Estimates, from a fitted model

Columns: ML-estimated forbidden gap [eV]; ML-estimated volume per atom [Å^3]; ML-estimated static dielectric constant; ML-estimated formation enthalpy [eV per atom]; ML-estimated thermal expansion coefficient α [10⁻⁶/K]
MnNi2O3 = 3.27 9.70 14 -1.53 10.9
BaGd2Bi2O7 = 2.90 16.30 39 -2.61 11.1
Sb$_2$Te$_{2.66}$Se$_{0.34}$ = 0.33 31.5 200 -0.14 17.5
P$_2$Ir$_2$O$_7$ (Fd$\bar{3}$m, #227) = 2.34 12.13 7.1 -1.66 6.2
Y$_3$CuGeS$_7$ = 2.50 20.2 14 -1.67 10.8
Hg$_5$Ga$_{1.88}$In$_{0.12}$Se$_8$ (F$\bar{4}$3m, #216) = 0.86 26.7 19 -0.38 6.3
LiAl2O5 = 6.64 8.73 9 -2.68 11.4
CuYb(PS$_3$)$_2$ = 1.75 20.9 11 -0.84 13.4
BaCu$_2$Ge$_{0.7}$Sn$_{0.3}$Se$_4$ = 1.73 25.3 12 -0.84 12.4
CsRb$_3$Ho$_2$Te$_5$ = 1.95 41.3 9 -1.44 23.4
Au$_7$Se$_4$ = 1.65 23.4 8 0.01 12.7
Fe$_{1.87}$Cr$_{0.13}$O$_3$ = 2.11 10.15 22 -1.75 9.4
Na$_2$Cd(SiSe$_3$)$_2$ (Cc, #9) = 2.71 26.3 9 -0.86 15.8
Cs$_2$Ta$_4$O$_{11}$ = 3.93 15.62 35 -2.97 7.2
HoFe0.93Cr0.07O3 (No. 62) = 2.06 11.25 26 -2.88 9.5
Sr$_3$Hg$_3$Sn$_3$In$_2$S$_{15}$ = 2.35 24.6 17 -0.95 12.6
Li0.3Ag0.7F (Fm-3m) = 3.39 13.17 9 -1.67 27.5
Cu$_{1.2}$Li$_{0.8}$SnS$_3$ = 1.44 20.1 12 -0.69 12.4
CsLiLaAlTe4 = 2.23 35.7 11 -1.27 23.5
Cu$_{1.8}$Ni$_{0.2}$O = 2.41 12.49 7.8 -0.65 2.0
YbCr$_{0.94}$S$_{0.06}$O$_3$ = 2.36 10.74 20 -3.06 8.6
MgLi$_2$Ge = 0.88 16.82 21 -0.42 23.4
Ho3YbS6 = 1.87 22.7 16 -2.33 9.9
Ge$_{2.91}$Si$_{0.09}$Pr$_3$O$_{10.5}$ = 4.83 13.56 14 -2.91 8.2
MgAg$_2$Br$_4$ = 3.42 26.2 9 -1.04 27.5
BaLiB$_5$O$_9$ (P2$_1$/c, #14) = 5.59 10.92 6.9 -2.81 16.9
Li2GeS3 (P321) = 3.21 20.2 7.7 -1.05 12.4
Li5Ti2Si2PO13 = 4.33 10.27 10 -2.91 11.2
K$_{1.96}$Cs$_{0.04}$Zn$_2$S$_3$O$_{12}$ = 6.48 13.57 6.7 -1.86 20.2
PSO$_5$ = 7.15 12.50 5.4 -1.78 20.9
Al0.25Ga0.75Sb = 0.97 28.5 15 -0.24 6.3
Na$_2$Cu$_2$SnS$_4$ = 1.68 20.6 12 -0.75 19.8